Predictions of a model fitted to DFT for materials that may not exist.

With an ML model of the study of adsorption in HSE06+D4 (starting from r2SCAN+rVV10's structures), we obtain for the (0001) surface plane of Y3Ni7Rh2 (R-3m) a HSE06+D4 adsorption energy of sulfur of -3.12 eV.
With ML-r2SCAN, we obtain for non-crystalline 68.4MgO·21.7B2O3·9.9La2O3 (remark: a learned potential made the glass) a static relative permittivity of 11.0.
With ML-r2SCAN+rVV10, we obtain for ZnI2·8H2O (Cmce) a predicted band gap of 4.06 eV.
With ML-r2SCAN, we obtain for BiRuSe (P21/c) an ε_inf of 25.6.
With ML-HSE06, we obtain for LaIn2AlSe6 (C2/c) a predicted band gap of 2.19 eV.
Calculations on the Ni_Pd + Pd_Ni antisite pair in Li2NiPdO4 (P2/m) (charge: 0) with ML-r2SCAN yield a close anti-site pair energy of 0.36 eV.
With ML-r2SCAN with HSE06 band edges, we obtain for a native Ca interstitial in calcium molybdate (I41/a) (remark: further charges may be stable) an E(0/1+) - E_VBM of 4.12 eV.
With ML-r2SCAN+rVV10, we obtain for Pnma TiB(101) on Fm-3m Co2MnGa(110) (remark: this method failed a lab check) an interface separation energy of 4.44 J m-2.